Calculated results with some random noise added

When a Ge atom occupying a Si site paired with a Cl_i interstitial in silicon is calculated with approximate HSE06, the energy of the +1/0 transition above the valence band top is 1.03 eV.
When Fe in interstitial configuration, q = +3 in ZrO2 (monoclinic, unpaired electrons: 3) is calculated with approximate r2SCAN (remark: If the spin changes on the way, to 5 unpaired electrons, the barrier in r2SCAN could be as low as 2.87 eV; If the spin changes on the way, to 5 unpaired electrons, the barrier in HSE06 could be as low as 2.59 eV), the activation energy for migration (along [1 0 1]) is 3.39 eV.